Estimates from a network trained on simulations for known or invented materials (not simulated directly).

[ML-r2SCAN+rVV10] ScSb (Fm-3m, cubic): elastic constant (C11) = 153 GPa
[ML-r2SCAN+rVV10 and r2SCAN] ZnAsP (P3m1, trigonal): elastic constant (C11) = 140 GPa
[ML-DFT (r2SCAN)] YNiAl2 (Amm2): elastic constant (C11) = 162 GPa
[ML-r2SCAN+rVV10] HfNI (P4/nmm): elastic constant (C11) = 176 GPa
[ML-DFT (r2SCAN)] Ca4Sn3Bi12O29 (R-3, rhombohedral): elastic constant (C11) = 130 GPa
[ML-r2SCAN+U] MgFeAl4O8 (P-1, triclinic): elastic constant (C11) = 381 GPa
[ML-DFT (r2SCAN)] LaZrFeSi2 (C2/m): elastic constant (C11) = 177 GPa
[ML-DFT (r2SCAN)] InMgTi(PO4)3 (R3c, rhombohedral): elastic constant (C11) = 228 GPa
[ML-DFT (r2SCAN)] Ca2IrEu3Al4 (P21, monoclinic): elastic constant (C11) = 63 GPa
[ML-DFT (r2SCAN)] NbCu4Zn3 (P4/mmm): elastic constant (C11) = 222 GPa
[ML-DFT (r2SCAN)] Ca2Sc2Mn7Pt3 (P63/mmc, hexagonal): elastic constant (C11) = 144 GPa
[ML-DFT (r2SCAN)] Pa5Te2 (C2/c): elastic constant (C11) = 139 GPa
[ML-r2SCAN+rVV10] LaInS2 (R3m): elastic constant (C11) = 69 GPa
[ML-DFT (r2SCAN)] LaInAl (Imm2, orthorhombic): elastic constant (C11) = 118 GPa
[ML-DFT (r2SCAN)] MnFe35Ge22 (I4/mcm, tetragonal): elastic constant (C11) = 224 GPa
[ML-DFT (r2SCAN)] Ba3Ru3InFe8 (Pm-3m, cubic): elastic constant (C11) = 127 GPa